CsIn2GaBr6F4 in C2 was studied in ML-DFT-r2SCAN, where its hole mass equals 4 m_e.